TiUSe₄ (P2/m, monoclinic), single Ti ↔ Se site swap, charge: 0 by ML-r²SCAN+rVV10 -> energy required to interchange two atoms on nearby lattice sites 5.31 eV
Ti₂GeO₆ (Cc, monoclinic), single Ti ↔ O site swap, charge: 0 by ML-r²SCAN -> energy required to interchange two atoms on nearby lattice sites 7.94 eV